Surrogate-model predictions

We ran ML-predicted HSE06 on the N_i defect next to N on the As sublattice in CuAu-I ordered InGaAs2 [P-4m2] (an ordered alloy) (remark: shallow levels aren't counted) and found that its 0/-1 level relative to the VBM is 0.44 eV.